# Learned estimates of DFT results for real and hypothetical materials

| Crystal | Symmetry | Functional | net spin moment [μB per atom] |
|---|---|---|---|
| RbHf2Cl9 | P63mc | ML-r²SCAN+rVV10 | 0.000 |
| ZrTeS | P2$_{1}$/m | ML-r²SCAN+rVV10 | 0.000 |
| ZrSi2N4 | Pnma | ML-r²SCAN+rVV10 | 0.000 |
| Na5Ti3ON5 | C2 | ML-r2SCAN | 0.000 |